Predictions of a model fitted to DFT for materials that may not exist:

| Crystal | Symmetry | Theory | Stiffness coefficient c$_{44}$ [GPa] |
|---|---|---|---|
| Os3Al9Si | P63/mmc | ML-r2SCAN meta-GGA | 95.6 |
| La$_{2}$PdAu$_{3}$Ga$_{4}$ | P$\bar{4}$m2 | ML-r2SCAN meta-GGA | 40.5 |
| La$_{3}$Cu$_{2}$Ag$_{3}$Au | Cmmm | ML-r2SCAN meta-GGA | 19.5 |
| La$_{2}$Ti$_{2}$Ge$_{5}$ | P2$_{1}$3 | ML-r2SCAN meta-GGA | 51.3 |